Properties predicted by machine learning (not simulated directly):

PtCoO2(0001)/CaNb2O4(010) contact
functional: ML-r2SCAN+rVV10 with HSE06 band edges
remark: this method failed a lab check
Schottky barrier to the conduction band: 2.17 eV

NdHg(110)/Na2Te(111) contact
functional: ML-r2SCAN+rVV10 with HSE06 band edges
remark: this method failed a lab check; 4f levels left out
Schottky barrier to the conduction band: 0.31 eV

Fm-3m TaN(100) on R-3m KNdS2(10-14)
functional: ML-r2SCAN+rVV10 with HSE06 band edges
remark: this method failed a lab check; 4f levels left out
Schottky barrier to the conduction band: 0.39 eV

Fm-3m Co2FeAl(100) on Fd-3m B(100), fit 2
functional: ML-r2SCAN+rVV10 with HSE06 band edges
remark: this method failed a lab check
Schottky barrier to the conduction band: 1.46 eV

Pbcn W2C(101) on R3m InSe(0001)
functional: ML-r2SCAN+rVV10 with HSE06 band edges
remark: this method failed a lab check
Schottky barrier to the conduction band: 0.57 eV

Ag(111)/NiSi3P4(100) contact
functional: ML-r2SCAN+rVV10 with HSE06 band edges
remark: this method failed a lab check
Schottky barrier to the conduction band: 0.61 eV

YGe3(001)/AsS2(100) contact
functional: ML-r2SCAN+rVV10 with HSE06 band edges
remark: this method failed a lab check
Schottky barrier to the conduction band: 0.79 eV

Ta5Si3(110)/RbI(100) contact
functional: ML-r2SCAN+rVV10 with HSE06 band edges
remark: this method failed a lab check
Schottky barrier to the conduction band: 0.89 eV

Fm-3m Al(100) on I-42d AgInTe2(110)
functional: ML-r2SCAN+rVV10 with HSE06 band edges
remark: this method failed a lab check
Schottky barrier to the conduction band: 0.02 eV

Im-3m W(110) on Fm-3m CaO(100)
functional: ML-r2SCAN+rVV10 with HSE06 band edges
remark: this method failed a lab check
Schottky barrier to the conduction band: 1.79 eV

Pt(100)/Sc2O3(100) contact
functional: ML-r2SCAN+rVV10 with HSE06 band edges
remark: this method failed a lab check
Schottky barrier to the conduction band: 2.76 eV

Ti5Si4(001)/KMgF3(100) contact
functional: ML-r2SCAN+rVV10 with HSE06 band edges
remark: this method failed a lab check
Schottky barrier to the conduction band: 3.04 eV